Output of a DFT surrogate for possibly hypothetical materials (not calculations):

Tl2Rh2NpS6 (C2/m)
functional: ML-r²SCAN+rVV10 shifted to the HSE06 gap
efficiency of an ideal solar cell 0.5 μm thick by direct absorption: 25.3 %

LiBa₄Sb₃O₁₂ (Im-3m)
functional: ML-r²SCAN shifted to the HSE06 gap
efficiency of an ideal solar cell 0.5 μm thick by direct absorption: 0.3 %

BiIn₂O₃F₃ (Pca2₁)
functional: ML-r²SCAN shifted to the HSE06 gap
efficiency of an ideal solar cell 0.5 μm thick by direct absorption: 0.0 %

SrSb₄O₈ (C2/m)
functional: ML-r²SCAN+U shifted to the HSE06 gap
efficiency of an ideal solar cell 0.5 μm thick by direct absorption: 0.5 %

CsPdPS₄ (I4/mcm)
functional: ML-r²SCAN+rVV10 shifted to the HSE06 gap
efficiency of an ideal solar cell 0.5 μm thick by direct absorption: 2.1 %

BaV₂O₆ (P2₁/c)
functional: ML-r²SCAN shifted to the HSE06 gap
efficiency of an ideal solar cell 0.5 μm thick by direct absorption: 0.9 %

Cs₂TlIn₃F₁₂ (R-3m)
functional: ML-r²SCAN shifted to the HSE06 gap
efficiency of an ideal solar cell 0.5 μm thick by direct absorption: 0.0 %

RbAcTiS₄ (P2₁/m)
functional: ML-r²SCAN+rVV10 shifted to the HSE06 gap
efficiency of an ideal solar cell 0.5 μm thick by direct absorption: 1.4 %

Pb₂MnBr₆ (C2/m)
functional: ML-r²SCAN+U+rVV10 shifted to the HSE06 gap
efficiency of an ideal solar cell 0.5 μm thick by direct absorption: 0.3 %

Ba4Cu4Si2Te9 (Pbam)
functional: ML-r²SCAN+rVV10 shifted to the HSE06 gap
efficiency of an ideal solar cell 0.5 μm thick by direct absorption: 22.2 %

Ca₂PdSnO₆ (P2₁/c)
functional: ML-r²SCAN shifted to the HSE06 gap
efficiency of an ideal solar cell 0.5 μm thick by direct absorption: 8.5 %

CeTeSe (C2/m)
functional: ML-r²SCAN+rVV10 shifted to the HSE06 gap
efficiency of an ideal solar cell 0.5 μm thick by direct absorption: 19.9 %

Ge₂₆H₂₈MnN₆O₈ (P-1)
functional: ML-r²SCAN+rVV10 shifted to the HSE06 gap
efficiency of an ideal solar cell 0.5 μm thick by direct absorption: 5.4 %

CaCu₂NiF₆ (Pmmn)
functional: ML-r²SCAN+U shifted to the HSE06 gap
efficiency of an ideal solar cell 0.5 μm thick by direct absorption: 2.3 %

NaN3O4 (Pbca)
functional: ML-r²SCAN shifted to the HSE06 gap
efficiency of an ideal solar cell 0.5 μm thick by direct absorption: 0.0 %

BiS₂ (P2₁)
functional: ML-r²SCAN shifted to the HSE06 gap + spin-orbit coupling
efficiency of an ideal solar cell 0.5 μm thick by direct absorption: 28.0 %